Machine-learning estimates for known or invented materials.

the Ir (110)/single-layer α-In2Se3 (octahedral In down) contact was studied in ML-r2SCAN+rVV10 with HSE06 band edges (remark: this method failed a lab check), where its electron barrier equals -0.27 eV.